Machine-learning estimates, not calculations

compound  space group  case  theory  remark  result
HfSiO₄ (hafnium silicate)  I4₁/amd  P_Si–Ta_Hf complex  ML-HSE06  -  complex binding energy for P_Si• + Ta_Hf• -> (P_Si–Ta_Hf)•• (positive means attraction) -0.27 eV
GaN (gallium nitride)  -  migration of the Zr interstitial, charge state +4  ML-r2SCAN  -  migration barrier 1.68 eV
Ge  Fd-3m  Fe migration by the vacancy mechanism, diamond-cubic, on Ge's site, paired with a vacancy of Ge, charge +2  ML-HSE06  -  migration barrier 1.15 eV
2H-MoS2  P63/mmc  Mg on Mo's site next to Zn on Mo's site  estimated HSE06  -  complex binding energy for neutral pair from neutral constituents (positive means attraction) 1.18 eV
α-quartz silica  -  Be_Si–C_Si complex  surrogate HSE06  shallow levels aren't counted  (1+/0) CTL above the VBM 0.98 eV
AlN (aluminum nitride)  -  La_Al–Feᵢ complex  estimated HSE06  -  complex binding energy for neutral pair from neutral constituents (positive means attraction) 0.33 eV
rutile germanium dioxide  -  V_Ge–Liᵢ complex  ML-estimated HSE06  -  complex binding energy for neutral pair from neutral constituents (positive means attraction) 4.18 eV
beta-silicon carbide  -  Be_C–Hᵢ complex  estimated HSE06  -  complex binding energy for Fermi level at the valence band maximum (positive means attraction) 1.19 eV
cubic diamond (carbon)  -  Al_C–Fᵢ complex  ML-estimated HSE06  shallow levels aren't counted  (0/1−) CTL above the VBM 1.68 eV
sinoite (disilicon dinitride oxide)  -  Li_Si–Crᵢ complex  surrogate HSE06  -  complex binding energy for Li_Si′′′ + Crᵢ× -> (Li_Si–Crᵢ)′′′ (positive means attraction) 0.99 eV
zircon-type ZrSiO₄  I4₁/amd  migration of the Zn interstitial, charge state 0  ML-r2SCAN  -  migration barrier 0.33 eV
ordered Hf₀.₅Zr₀.₅O₂  Pc  As_O–Ta_Hf complex, ordered alloy  ML-HSE06  -  complex binding energy for As_O′ + Ta_Hf′′ -> (As_O–Ta_Hf)′′′ (positive means attraction) 0.67 eV
Al2O3  R-3c  Cu migration by the interstitial mechanism, corundum, charge 0  surrogate r2SCAN  -  migration barrier 1.45 eV
beta-Si3N4  P63/m  C on N's site next to Li on Si's site  ML-estimated HSE06  -  complex binding energy for Fermi level at the conduction band minimum (positive means attraction) -2.31 eV
Si (silicon)  -  Pd_Si–Cuᵢ complex  ML-HSE06  -  complex binding energy for Pd_Si′ + Cuᵢ× -> (Pd_Si–Cuᵢ)′ (positive means attraction) 1.05 eV
Cu₂O (cuprous oxide)  Pn3̄m  Cl_O–In_Cu complex  ML-predicted HSE06  -  complex binding energy for Cl_O• + In_Cu× -> (Cl_O–In_Cu)• (positive means attraction) 0.07 eV
o-hafnium oxide  Pca2₁  V_O–Coᵢ complex  surrogate HSE06  shallow levels aren't counted  (2−/3−) CTL above the VBM 5.45 eV
InP (indium phosphide)  -  Ga_P–O_P complex  ML-HSE06  shallow levels aren't counted  (1+/0) CTL above the VBM 0.58 eV
ZrO2  P42/nmc  Ni migration by the interstitial mechanism, tetragonal, charge 0  ML-estimated HSE06  -  migration barrier 1.37 eV
hexagonal La2O3  P-3m1  F on O's site next to interstitial N  ML-HSE06  -  complex binding energy for Fermi level at the conduction band minimum (positive means attraction) 0.82 eV
ZnO (zinc oxide)  -  N_O–Si_O complex  ML-predicted HSE06  shallow levels aren't counted  (1+/1−) CTL above the VBM 2 eV
BN  F-43m  vacancy of N next to interstitial vanadium (V, which isn't a vacancy)  ML-HSE06  -  complex binding energy for neutral pair from neutral constituents (positive means attraction) 5.17 eV
cubic boron arsenide  F4̄3m  C_B–Mnᵢ complex  ML-predicted HSE06  -  complex binding energy for neutral pair from neutral constituents (positive means attraction) 1.28 eV
bixbyite indium oxide  Ia3̄  migration of the N interstitial, charge state +1  surrogate HSE06  -  migration barrier 1.97 eV